Rough figures, taken from calculations and perturbed at random

* bulk 2H-WS2, Cl on the S site: approximate HSE06 ε(+1/0) above the valence band maximum 1.03 eV